These calculated values have been blurred a little, so none is exact

Q: What does approximate HSE06 give for a Mg_{Hf}-Mg_{Hf} pair in o-HfO₂ (space group No. 29) (remark: Mg_Hf–Mg_Hf(-4) may not be converged)?
A: The transition level above valence band (-2/-4) is 1.75 eV.

Q: What does approximate HSE06 give for a N_{O}-Zn_{Ga} pair in beta-Ga₂O₃?
A: The transition level above valence band (+3/+2) is 1.2 eV.

Q: What does approximate HSE06 give for a Li_{Zn}-Mg_{Zn} pair in indium gallium zinc oxide InGaZnO₄ (space group No. 10) (an ordered alloy)?
A: The transition level above valence band (+1/0) is 0.46 eV.

Task: estimate the approximate HSE06 result for a B_{Ga}-Li_{Ga} pair in gallium nitride GaN.
Answer: binding energy (positive if they attract) (B_Ga(0) + Li_Ga(-1) → B_Ga–Li_Ga(-1)) 0.54 eV

Q: What does approximate HSE06 give for a C_{Si}-Mg_{Si} pair in β-Si₃N₄ (remark: some electrons of C_Si–Mg_Si(-4) may be the host's own; C_Si–Mg_Si(-4) may not be converged)?
A: The binding energy (positive if they attract) (C_Si(-2) + Mg_Si(-2) → C_Si–Mg_Si(-4)) is -1.12 eV.

Q: What does approximate HSE06 give for a Be_{B}-N_{B} pair in h-BN (space group No. 194) (remark: the host may rearrange around N_B(-1))?
A: The binding energy (positive if they attract) (Fermi level at the conduction band's bottom) is -0.31 eV.

Q: What does approximate HSE06 give for an Al_{La}-N_{O} pair in hexagonal La₂O₃ (space group No. 164) (remark: Al_La–N_O(+5) may not be converged)?
A: The transition level above valence band (+5/+4) is 0.97 eV.

Task: estimate the approximate HSE06 result for a N_{C}-P_{C} pair in 4H-SiC (space group No. 186).
Answer: binding energy (positive if they attract) (N_C(+1) + P_C(+1) + e⁻ → N_C–P_C(+1)) -0.02 eV

Q: What does approximate HSE06 give for a Ca_{Al}-N_{O} pair in alpha-Al₂O₃ (space group No. 167)?
A: The transition level above valence band (-1/-2) is 4.37 eV.

Task: estimate the approximate HSE06 result for F on O's site next to Ga on Hf's site in HfZrO4 (space group Pc) (an ordered alloy).
Answer: transition level above valence band (+1/0) 0.18 eV

Task: estimate the approximate HSE06 result for a S_{O}-v_{O} pair in quartz (SiO₂) (space group No. 154).
Answer: transition level above valence band (0/-1) 7.79 eV